ML estimates for real and hypothetical materials (not first-principles results):

Q: What does ML-HSE06 + spin-orbit coupling give for the InAlAs (18.75% In)/ZnTe interface, strained to InP (001) (remark: this method failed a lab check)?
A: The electron barrier from the first layer into the second is 0.6 eV.

Q: What does ML-HSE06 + spin-orbit coupling give for the In0.1875Al0.8125As0.375P0.625/In0.8125Ga0.1875As0.625P0.375 interface, strained to In0.125Ga0.875As (001) (remark: this method failed a lab check)?
A: The electron barrier from the first layer into the second is -0.4 eV.

Q: What does ML-HSE06 + spin-orbit coupling give for the InAs/InGaSb (6.25% In) interface, strained to AlSb (110) (remark: this method failed a lab check)?
A: The electron barrier from the first layer into the second is 0.8 eV.

Q: What does ML-HSE06 + spin-orbit coupling give for the In0.4375Al0.4375Ga0.125As0.25P0.75/ZnSeTe (68.75% Te) interface, strained to Zn0.125Cd0.875Se (001) (remark: this method failed a lab check)?
A: The electron barrier from the first layer into the second is 0.3 eV.

Task: estimate the ML-HSE06 + spin-orbit coupling result for the InGaSb (37.5% In)/InAlSb (43.75% In) interface, strained to In0.375Al0.4375Ga0.1875Sb (001) (remark: this method failed a lab check).
Answer: electron barrier from the first layer into the second 0.7 eV

Q: What does ML-HSE06 + spin-orbit coupling give for the In0.4375Al0.3125Ga0.25P/AlGaP (93.75% Al) interface, strained to GaAs (001) (remark: this method failed a lab check)?
A: The electron barrier from the first layer into the second is -0.5 eV.

Q: What does ML-HSE06 + spin-orbit coupling give for the ZnCdSe (56.25% Zn)/AlAsSb (37.5% Sb) interface, strained to InP (001) (remark: this method failed a lab check)?
A: The electron barrier from the first layer into the second is 0.7 eV.

Q: What does ML-HSE06 + spin-orbit coupling give for In0.3125Ga0.6875As/In0.4375Ga0.5625As0.5625P0.4375 on InP(001) (remark: this method failed a lab check)?
A: The electron barrier from the first layer into the second is 0.2 eV.

Q: What does ML-HSE06 + spin-orbit coupling give for the GaAsSb (31.25% Sb)/GaAsSb (25% Sb) interface, strained to InP (001) (remark: this method failed a lab check)?
A: The electron barrier from the first layer into the second is 0.0 eV.

Q: What does ML-HSE06 + spin-orbit coupling give for In0.4375Ga0.5625As0.6875P0.3125/In0.125Al0.1875Ga0.6875As on GaAs(001) (remark: this method failed a lab check)?
A: The electron barrier from the first layer into the second is 0.2 eV.

Q: What does ML-HSE06 + spin-orbit coupling give for GaAs/In0.0625Al0.3125Ga0.625As on In0.0625Al0.9375P(110) (remark: this method failed a lab check)?
A: The electron barrier from the first layer into the second is -0.1 eV.

Q: What does ML-HSE06 + spin-orbit coupling give for the InGaAs (62.5% In)/GaSb interface, strained to InAs (001) (remark: this method failed a lab check)?
A: The electron barrier from the first layer into the second is 0.9 eV.

Q: What does ML-HSE06 + spin-orbit coupling give for In0.6875Al0.3125As/Hg0.25Mg0.75Se on GaSb(001) (remark: this method failed a lab check)?
A: The electron barrier from the first layer into the second is 0.3 eV.

Task: estimate the ML-HSE06 + spin-orbit coupling result for the InGaAs (87.5% In)/InAlAs (81.25% In) interface, strained to InP (001) (remark: this method failed a lab check).
Answer: electron barrier from the first layer into the second 0.3 eV

Q: What does ML-HSE06 + spin-orbit coupling give for the SiGe (90.625% Ge)/SiGe (68.75% Ge) interface, strained to Si (110) (remark: this method failed a lab check)?
A: The electron barrier from the first layer into the second is 0.0 eV.

Task: estimate the ML-HSE06 + spin-orbit coupling result for the Al0.5625Ga0.4375As0.9375Sb0.0625/In0.5Al0.25Ga0.25P interface, strained to GaAs0.875Sb0.125 (110) (remark: this method failed a lab check).
Answer: electron barrier from the first layer into the second -0.1 eV

Q: What does ML-HSE06 + spin-orbit coupling give for the Cd0.75Mg0.25S0.4375Se0.5625/MgTe interface, strained to Zn0.25Cd0.75Se (001) (remark: this method failed a lab check)?
A: The electron barrier from the first layer into the second is 1.3 eV.

Q: What does ML-HSE06 + spin-orbit coupling give for In0.1875Al0.8125As/Zn0.875Mg0.125S0.0625Se0.9375 on In0.1875Al0.8125As(110) (remark: this method failed a lab check)?
A: The electron barrier from the first layer into the second is -0.4 eV.

Q: What does ML-HSE06 + spin-orbit coupling give for the InAlAs (25% In)/InGaP (31.25% In) interface, strained to GaAs (001) (remark: this method failed a lab check)?
A: The electron barrier from the first layer into the second is 0.1 eV.

Q: What does ML-HSE06 + spin-orbit coupling give for AlAs/AlAs0.875P0.125 on AlAs0.375P0.625(001) (remark: this method failed a lab check)?
A: The electron barrier from the first layer into the second is 0.0 eV.

Task: estimate the ML-HSE06 + spin-orbit coupling result for the InAlP (68.75% In)/InAlAs (6.25% In) interface, strained to Al0.625Ga0.375As (001) (remark: this method failed a lab check).
Answer: electron barrier from the first layer into the second -0.1 eV

Q: What does ML-HSE06 + spin-orbit coupling give for Si0.21875Ge0.78125/Si0.25Ge0.6875Sn0.0625 on Ge(110) (remark: this method failed a lab check)?
A: The electron barrier from the first layer into the second is 0.0 eV.

Task: estimate the ML-HSE06 + spin-orbit coupling result for the GaAsP (50% P)/InAsSb (12.5% Sb) interface, strained to GaAs (001) (remark: this method failed a lab check).
Answer: electron barrier from the first layer into the second -0.8 eV

Task: estimate the ML-HSE06 + spin-orbit coupling result for the ZnCdSe (43.75% Zn)/ZnMgSe (43.75% Zn) interface, strained to ZnSe0.375Te0.625 (001) (remark: this method failed a lab check).
Answer: electron barrier from the first layer into the second 0.7 eV

Q: What does ML-HSE06 + spin-orbit coupling give for Al0.375Ga0.625N/InN on Al0.1875Ga0.8125N(0001) (remark: this method failed a lab check)?
A: The electron barrier from the first layer into the second is -1.6 eV.

Q: What does ML-HSE06 + spin-orbit coupling give for the AlAsP (43.75% P)/ZnSTe (68.75% Te) interface, strained to GaAs (110) (remark: this method failed a lab check)?
A: The electron barrier from the first layer into the second is 0.3 eV.

Q: What does ML-HSE06 + spin-orbit coupling give for GaSb/GaAs0.4375P0.5625 on GaAs(001) (remark: this method failed a lab check)?
A: The electron barrier from the first layer into the second is 0.1 eV.

Task: estimate the ML-HSE06 + spin-orbit coupling result for In0.5Al0.5As/CdSe on GaSb(001) (remark: this method failed a lab check).
Answer: electron barrier from the first layer into the second -0.4 eV

Q: What does ML-HSE06 + spin-orbit coupling give for the Zn0.5625Mg0.4375S0.375Te0.625/In0.5625Al0.4375As0.5Sb0.5 interface, strained to GaSb (001) (remark: this method failed a lab check)?
A: The electron barrier from the first layer into the second is -0.4 eV.

Q: What does ML-HSE06 + spin-orbit coupling give for Al0.75Ga0.25As0.375Sb0.625/In0.25Al0.75As on GaAs(001) (remark: this method failed a lab check)?
A: The electron barrier from the first layer into the second is 0.0 eV.

Q: What does ML-HSE06 + spin-orbit coupling give for the InGaSb (25% In)/InAsSb (12.5% Sb) interface, strained to InAs (001) (remark: this method failed a lab check)?
A: The electron barrier from the first layer into the second is -0.8 eV.

Q: What does ML-HSE06 + spin-orbit coupling give for the AlAs0.125P0.3125Sb0.5625/Hg0.125Cd0.75Mg0.125S interface, strained to In0.375Al0.625As (001) (remark: this method failed a lab check)?
A: The electron barrier from the first layer into the second is -0.9 eV.